Machine-learning estimates, not calculations

Q: What does surrogate HSE06 give for Na in place of one In atom next to Sn replacing an In atom in bixbyite In2O3?
A: The complex binding energy for total charge 0 is 0.61 eV.